Estimates for ideal, clean interfaces

Calculations on TiAl₃ (001) on top of ZrTe (11-20) with surrogate r²SCAN+rVV10 yield an interface separation energy of 2.2 J m⁻².
Calculations on Ti (0001) deposited on WSi₂ (001) with surrogate r²SCAN+rVV10 (remark: this method has passed no lab check, and failed one on pairs that react) yield a work of interfacial separation per unit area of 4.6 J m⁻².
With surrogate r²SCAN+rVV10, we obtain for CuS₂ (100) on top of LaOS (201) (remark: this method failed a lab check: work of separation) an interface separation energy of 0.6 J m⁻².
Calculations on NbO (100) on top of V₃Sn (100) with surrogate r²SCAN+rVV10 yield an interface separation energy of 4.3 J m⁻².
Calculations on ScSe (100) on top of Ta₄AlC₃ (0001) with surrogate r²SCAN+rVV10 yield an interface separation energy of 2 J m⁻².
With surrogate r²SCAN+rVV10, we obtain for Ni₃S₂ (01-12) on top of InGaP₂ (112) [zincblende (110)] (remark: this method failed a lab check: work of separation) an interface separation energy of 1.8 J m⁻².
Calculations on LuRh₂ (111) on top of HfSe₂ (0001) with surrogate r²SCAN+rVV10 (remark: this method failed a lab check: work of separation) yield an interface separation energy of 1.3 J m⁻².
With surrogate r²SCAN+rVV10, we obtain for NiS (02-21) on top of Ca₂SnO₄ (010) (remark: this method failed a lab check: work of separation) an interface separation energy of 0.9 J m⁻².
With surrogate r²SCAN+rVV10, we obtain for BaS₃ (100) on top of RuAl₂ (001) an interface separation energy of 1.6 J m⁻².
Calculations on Pd₇Se₂ (10-1) on top of tetragonal MoO₂ (001) with surrogate r²SCAN+rVV10 yield an interface separation energy of 1.6 J m⁻².
With surrogate r²SCAN+rVV10, we obtain for AlB₂ (10-12) on top of Al (100) an interface separation energy of 2 J m⁻².
With surrogate r²SCAN+rVV10, we obtain for P63/mmc Ti2InN(0001) on R-3 MgPSe3(0001) (remark: this method failed a lab check: work of separation) an interface separation energy of 3.4 J m⁻².
Calculations on Sc₅Si₃ (0001) on top of Li₂S (111) with surrogate r²SCAN+rVV10 (remark: this method failed a lab check: work of separation) yield an interface separation energy of 1 J m⁻².
Calculations on BaSnO₃ (100) on top of LaN (100) with surrogate r²SCAN+rVV10 yield an interface separation energy of 1.9 J m⁻².
With surrogate r²SCAN+rVV10, we obtain for ZrB₂ (10-11) on top of TbZn (110) an interface separation energy of 2.8 J m⁻².
Calculations on R-3m CuInO2(01-12) on F-43m ScAuSn(110) with surrogate r²SCAN+rVV10 yield an interface separation energy of 1.5 J m⁻².
With surrogate r²SCAN+rVV10, we obtain for Li (110) deposited on rutile-structured TiO₂ (101) (remark: this method failed a lab check: a work of adhesion's change between two substrates) a work of interfacial separation per unit area of 2.1 J m⁻².
With surrogate r²SCAN+rVV10, we obtain for TaN (11-20) (P-62m) on top of PdSe₂ (001) (remark: this method failed a lab check: work of separation) an interface separation energy of 0.5 J m⁻².
With surrogate r²SCAN+rVV10, we obtain for Ta₂C (10-10) on top of Ru (10-10) an interface separation energy of 6.5 J m⁻².
With surrogate r²SCAN+rVV10, we obtain for NbIr (110) on top of ScPt₃ (110) an interface separation energy of 5 J m⁻².
With surrogate r²SCAN+rVV10, we obtain for Fm-3m YP(100) on Cmc21 Cs2S3(010) (remark: this method failed a lab check: work of separation) an interface separation energy of 0.4 J m⁻².
Calculations on Ru (10-11) on top of TiO₂ (100) (P4₂/mnm) with surrogate r²SCAN+rVV10 (remark: this method failed a lab check: work of separation) yield an interface separation energy of 1.5 J m⁻².
With surrogate r²SCAN+rVV10, we obtain for Mo₂N (001) on top of UO₃ (100) (remark: this method failed a lab check: work of separation) an interface separation energy of 2.6 J m⁻².
Calculations on Fd-3m LaRh2(100) on I41/amd YSi2(001) with surrogate r²SCAN+rVV10 yield an interface separation energy of 4 J m⁻².